Machine-learning estimates, not calculations

1. film of Cd(10-11) on Zr3O(10-11): ML-predicted r²SCAN+rVV10 ideal work of separation 2.46 J/m²
2. film of NbRu(110) on ScSb(100): ML-predicted r²SCAN+rVV10 ideal work of separation 2.48 J/m²
3. Pm-3m BaNbO3(110) on P4/mmm CuAu(001): ML-predicted r²SCAN+rVV10 ideal work of separation 1.62 J/m²
4. film of TiC(100) on Te(10-10): ML-predicted r²SCAN+rVV10 (remark: this method failed a lab check: work of separation) ideal work of separation 0.55 J/m²
5. film of Cu3VSe4(100) on NaMgF3(101): ML-predicted r²SCAN+rVV10 ideal work of separation 0.63 J/m²
6. R-3m CaCN2(01-12) on F-43m InSb(110): ML-predicted r²SCAN+rVV10 ideal work of separation 0.32 J/m²
7. rock salt-structured KCl(110) with a Na(110) overlayer: ML-predicted r²SCAN+rVV10 (remark: this method failed a lab check: a work of adhesion's change between two substrates) ideal work of separation 0.29 J/m²
8. film of Y2BiO2(001) on CuSe2(001): ML-predicted r²SCAN+rVV10 ideal work of separation 2.88 J/m²
9. film of ZnF2(110) on RbCl(110): ML-predicted r²SCAN+rVV10 ideal work of separation 0.59 J/m²
10. TiAl(101) on BaSO4(100) (baryte structure): ML-predicted r²SCAN+rVV10 (remark: this method failed a lab check: a work of adhesion's change between two substrates) ideal work of separation 0.85 J/m²
11. P-3m1 SiTe2(0001) on P6/mmm YCu5(10-10): ML-predicted r²SCAN+rVV10 ideal work of separation 2.15 J/m²
12. I41md NbAs(001) on R-3c ScBO3(10-14): ML-predicted r²SCAN+rVV10 (remark: this method failed a lab check: work of separation) ideal work of separation 1.52 J/m²
13. film of SrPd5(10-10) on Co2FeAl(111): ML-predicted r²SCAN+rVV10 ideal work of separation 3.74 J/m²
14. film of Tm(10-10) on B6O(01-12): ML-predicted r²SCAN+rVV10 (remark: this method failed a lab check: work of separation) ideal work of separation 4.11 J/m²
15. film of Ru(0001) on Ti3SiC2(0001): ML-predicted r²SCAN+rVV10 ideal work of separation 5.53 J/m²
16. R-3m RbHoO2(10-11) on F-43m ZnSe(110): ML-predicted r²SCAN+rVV10 ideal work of separation 0.76 J/m²
17. film of Fe3Si(100) on NaCl(110): ML-predicted r²SCAN+rVV10 (remark: this method failed a lab check: work of separation) ideal work of separation 0.57 J/m²
18. film of LaSb(100) on ThRh3(100): ML-predicted r²SCAN+rVV10 ideal work of separation 3.04 J/m²
19. rhombohedral trifluoride-structured AlF3(10−10) with a Na(110) overlayer: ML-predicted r²SCAN+rVV10 (remark: this method failed a lab check: a work of adhesion's change between two substrates) ideal work of separation 0.84 J/m²
20. B-type pentoxide-structured Nb2O5(111) with a Pd(001) overlayer: ML-predicted r²SCAN+rVV10 (remark: this method failed a lab check: a work of adhesion's change between two substrates) ideal work of separation 1.13 J/m²
21. film of monoclinic MoO2(010) on NaCl(100): ML-predicted r²SCAN+rVV10 (remark: this method failed a lab check: work of separation) ideal work of separation 0.3 J/m²
22. film of PbS(111) on RbH(100): ML-predicted r²SCAN+rVV10 ideal work of separation 0.58 J/m²
23. film of MgTe2(110) on ZnSnP2(110): ML-predicted r²SCAN+rVV10 ideal work of separation 0.85 J/m²
24. film of hexagonal NbN(10-11) on MoO3(100): ML-predicted r²SCAN+rVV10 (remark: this method failed a lab check: work of separation) ideal work of separation 3.35 J/m²
25. film of Mo2N(001) on cubic PbTiO3(110): ML-predicted r²SCAN+rVV10 (remark: this method failed a lab check: work of separation) ideal work of separation 1.99 J/m²
26. Pm-3m FeNi3(100) on Pnma TiSi(110): ML-predicted r²SCAN+rVV10 ideal work of separation 4.44 J/m²
27. film of SmRh(110) on Nd2O3(0001): ML-predicted r²SCAN+rVV10 (remark: this method failed a lab check: work of separation) ideal work of separation 1.6 J/m²
28. film of NbIr3(110) on Ba3SnO(110): ML-predicted r²SCAN+rVV10 ideal work of separation 2.12 J/m²
29. P-6m2 InSe(0001) on Fm-3m Rb2PtCl6(111): ML-predicted r²SCAN+rVV10 ideal work of separation 0.23 J/m²
30. film of Ta2Si(112) on MoSe2(0001): ML-predicted r²SCAN+rVV10 (remark: this method failed a lab check: work of separation) ideal work of separation 1.33 J/m²
31. La(001) on TiO2-ended BaTiO3(001) (cubic perovskite structure): ML-predicted r²SCAN+rVV10 (remark: this method failed a lab check: a work of adhesion's change between two substrates) ideal work of separation 2.54 J/m²
32. film of tetragonal MoO2(100) on NdCd(100): ML-predicted r²SCAN+rVV10 ideal work of separation 3.42 J/m²